{"compound": "ordered RbAgSe₀.₅S₀.₅", "space_group": "P4mm, No. 99", "method": "ML-r2SCAN + SOC", "r²SCAN energy gap with spin-orbit interaction [eV]": 1.3}
{"compound": "Na₂HfSeS₂", "space_group": "C2/m, No. 12", "method": "ML-r2SCAN + SOC", "r²SCAN energy gap with spin-orbit interaction [eV]": 2.2}
{"compound": "Sr₄SbNI₂", "space_group": "Cm, No. 8", "method": "ML-r2SCAN + SOC", "r²SCAN energy gap with spin-orbit interaction [eV]": 1.5}
{"compound": "Pb₆In₁₀Se₂₁", "space_group": "C2/m, No. 12", "method": "ML-r2SCAN + SOC", "r²SCAN energy gap with spin-orbit interaction [eV]": 0.7}
{"compound": "Al₂CdO₄", "space_group": "I4₁/amd, No. 141", "method": "ML-r2SCAN + SOC", "r²SCAN energy gap with spin-orbit interaction [eV]": 3.3}
{"compound": "RbLi2CuSe2", "space_group": "I4/mmm", "method": "ML-r2SCAN + SOC", "r²SCAN energy gap with spin-orbit interaction [eV]": 2.5}
{"compound": "CsK₂BSe₃", "space_group": "Pmmn, No. 59", "method": "ML-r2SCAN + SOC", "r²SCAN energy gap with spin-orbit interaction [eV]": 2.4}
{"compound": "C₁₀H₁₈O₄Sn", "space_group": "P1̄, No. 2", "method": "ML-r2SCAN + SOC", "r²SCAN energy gap with spin-orbit interaction [eV]": 4.3}
{"compound": "LiSn₄(PO₄)₃", "space_group": "R3c, No. 161", "method": "ML-r2SCAN + SOC", "r²SCAN energy gap with spin-orbit interaction [eV]": 4.1}
{"compound": "H5BrCl4", "space_group": "R-3m", "method": "ML-r2SCAN + SOC", "r²SCAN energy gap with spin-orbit interaction [eV]": 4.6}
{"compound": "ordered Cd₀.₂₅Zn₀.₇₅S", "space_group": "P4̄3m, No. 215", "method": "ML-r2SCAN + SOC", "r²SCAN energy gap with spin-orbit interaction [eV]": 2.3}
{"compound": "Al₇Zn₈Cu₃Se₂₀", "space_group": "C2, No. 5", "method": "ML-r2SCAN + SOC", "r²SCAN energy gap with spin-orbit interaction [eV]": 1.6}
{"compound": "ordered BaSi₀.₆Sn₀.₄Ag₂Se₄", "space_group": "F4̄3m, No. 216", "method": "ML-r2SCAN + SOC", "r²SCAN energy gap with spin-orbit interaction [eV]": 0.6}
{"compound": "C16H26Co2O4Bi2", "space_group": "P-1", "method": "ML-r2SCAN + SOC", "r²SCAN energy gap with spin-orbit interaction [eV]": 2.1}
{"compound": "RbUNbO₆", "space_group": "P2₁/c, No. 14", "method": "ML-r2SCAN + SOC", "r²SCAN energy gap with spin-orbit interaction [eV]": 2.2}
{"compound": "MgTiO3", "space_group": "Pnma", "method": "ML-r2SCAN + SOC", "r²SCAN energy gap with spin-orbit interaction [eV]": 3.0}